Machine-learning estimates, not calculations

Diffusion of the Ba_Ru-V_Ru complex in Ru was studied in ML-predicted DFT-r2SCAN, where its migration barrier equals 2.8 eV. Within ML-DFT-r2SCAN, Sb migration by the interstitial mechanism in GaP (F-43m) (zinc-blende, charge +1) is found to have a migration barrier of 0.87 eV. Within ML-estimated DFT-r2SCAN, migration of the C interstitial in MgO (2- charge state) is found to have a migration barrier of 2.09 eV. Migration of the Sb interstitial in cubic C (Fd-3m) (diamond-cubic, 1- charge state) was studied in ML-predicted DFT-r2SCAN, where its migration barrier equals 5.9 eV.